Surrogate-model predictions

| Crystal | Symmetry | System | Functional | Remark | Result |
|---|---|---|---|---|---|
| wurtzite ZnO | - | Cu_i interstitial beside a Ti_Zn substitution | ML-predicted HSE06 | shallow levels aren't counted | ε(+2/+1) − E_V 2.25 eV |
| monoclinic HfO2 | P21/c | Cd on Hf's site next to P on O's site | ML-predicted HSE06 | shallow levels aren't counted | ε(+3/+1) − E_V 2.51 eV |
| monoclinic ZrO2 | - | nearest-neighbour configuration of a single F interstitial and one Zn atom in place of a host Zr atom | surrogate HSE06 | shallow levels aren't counted | E(-1/-3) − E_VBM 2.01 eV |
| α-GaN | - | Li on Ga's site next to Zr on Ga's site | ML-HSE06 | - | binding energy (positive if they attract) (Fermi level at the conduction band's bottom) 1.19 eV |
| C | - | vacancy-assisted Sr on C sites (with V_C) in charge state -4, diamond-cubic | surrogate HSE06 | - | migration energy 7.95 eV |
| SiGe, ordered as zinc blende (the real alloy is random) | - | nearest-neighbor pair of S replacing a Si atom and a C atom occupying a Si site | estimated HSE06 | - | fixed-charge binding energy for C_Si(0) + S_Si(+2) → C_Si–S_Si(+2) 0.03 eV |
| h-BN | P63/mmc | F_N-W_B pair | ML-estimated HSE06 | - | stabilization energy of the pair in F_N(0) + W_B(0) → F_N–W_B(0) 3.38 eV |
| orthorhombic Si2N2O | - | Al_Si-Cl_i pair | surrogate HSE06 | shallow levels aren't counted | ε(-1/-2) above the valence band maximum 3.53 eV |
| 4H-SiC | - | nearest-neighbor pair of substitutional Mg on the Si sublattice and Al in place of one C atom | ML-estimated HSE06 | shallow levels aren't counted | +3/+2 charge-state transition energy above the VBM 0.09 eV |
| wurtzite AlN | - | complex of a C atom occupying a N site and a Ni_i interstitial | ML-predicted HSE06 | shallow levels aren't counted | +1/0 ionization level above the VBM 2.08 eV |
| Al2O3 | - | O-site P with an adjacent O vacancy, q = -1, corundum | ML-estimated r2SCAN | - | energy barrier for diffusion (excluding formation) 4.85 eV |
| 2H-WSe2 | P63/mmc | single As atom replacing Se with Ag occupying one W site as its nearest neighbour | surrogate HSE06 | - | Fermi-level-dependent binding energy at the conduction band's bottom -0.88 eV |
| low quartz (SiO2) | - | substitutional Be on the Si sublattice paired with C replacing an O atom | ML-predicted HSE06 | - | reaction energy gain for Be_Si(-2) + C_O(-2) → Be_Si–C_O(-4) -3.37 eV |
| HfZrO4 | Pc | one Na atom in place of a host Zr atom paired with substitutional La on the Zr site at nearest-neighbour distance, an ordered alloy | ML-predicted HSE06 | - | binding energy (positive if they attract) (La_Zr(-1) + Na_Zr(0) → La_Zr–Na_Zr(-1)) 0.59 eV |
| hafnon, HfSiO4 | - | Ge on the Si sublattice and the Be_Si substitutional defect side by side | estimated HSE06 | - | binding energy of the neutral pair 0.2 eV |
| silicon | - | Al_Si substitution next to a Cl interstitial | ML-predicted HSE06 | - | neutral-state association energy 2.07 eV |